Estimates for ideal, clean interfaces

CuAu(101)–BaWO4(001) interface by ML-estimated r²SCAN+rVV10 (remark: this method failed a lab check: a work of adhesion's change between two substrates) → work of separation 0.61 J/m²
film of Fm-3m YB12(110) on Pm-3m NbRh3(110) by ML-estimated r²SCAN+rVV10 → work of separation 4.89 J/m²